Estimates for ideal, clean interfaces

- antimony telluride (0001) [R-3m] grown on Ba2OTe(001) [P4/nmm]: estimated r²SCAN+rVV10 W_sep 0.36 J m⁻²